Predictions of a model fitted to DFT for materials that may not exist (not calculations)

Q: What does ML-DFT-HSE06 give for a (10-14)-oriented Ba2 S1 Se1 surface (space group R-3m) (from the bulk band edges)?
A: The ionization energy is 4.89 eV.